Rough figures, taken from calculations and perturbed at random

Task: estimate the approximate HSE06 result for the nearest-neighbour pair of one Sr atom in place of a host La atom and the La monovacancy in rhombohedral LaAlO3 (remark: Sr_La–v_La(-2) has rearranged away from the named sites; the host may rearrange around Sr_La–v_La(-2)).
Answer: transition level above valence band (-2/-3) 0.83 eV